{"compound": "tetragonal Ni2B(101)/tetragonal Cu2ZnGeSe4(101) stack", "method": "ML-r²SCAN+rVV10", "interface dipole barrier [eV]": 0.03}
{"compound": "CsYS2", "space_group": "R-3m", "method": "ML-r²SCAN+rVV10", "elastic modulus c44 [GPa]": 28.6}
{"compound": "KPrN4O12", "space_group": "No. 15", "method": "ML-r²SCAN shifted to the HSE06 gap", "refractive index at 589 nm": 1.68}
{"compound": "Ta2Ba3Se8", "space_group": "No. 55", "system": "native barium interstitial (Ba_i), in the growth that favours it most", "method": "ML-r²SCAN with HSE06 band edges", "remark": "further charges may be stable", "defect formation energy at the valence band maximum (q = -1) [eV]": 5.63}
{"compound": "AsInS2", "space_group": "Iba2", "method": "ML-r²SCAN+rVV10", "V/N [Å3/atom]": 23.8}
{"compound": "Y2Ir2Zn", "space_group": "No. 8", "method": "ML-r2SCAN", "lowest plasmon energy [eV]": 13.1}
{"compound": "CsInH4", "space_group": "No. 141", "method": "ML-r2SCAN", "r2SCAN-calculated gap in the absence of spin-orbit effects [eV]": 4.67}
{"compound": "CeAl4O6(OH)2Br", "space_group": "No. 9", "method": "ML-r²SCAN+U", "F_vib(100 K) [meV atom⁻¹]": 105.5}
{"compound": "HfVSn", "space_group": "No. 139", "method": "ML-r2SCAN", "minimum unscreened plasma frequency [eV]": 2.10}
{"compound": "Zr3Sc2NbB12Mo6", "space_group": "No. 123", "method": "ML-r2SCAN", "ε_2^inter(5 eV)": 11.6}
{"compound": "InFe3B2", "space_group": "No. 191", "method": "ML-r2SCAN", "elastic modulus c11 [GPa]": 292}
{"compound": "C10H8Br2N2Pb", "space_group": "No. 15", "method": "ML-r²SCAN+rVV10 shifted to the HSE06 gap", "ideal PCE at 0.5 μm absorber thickness (direct transitions only) [%]": 3.0}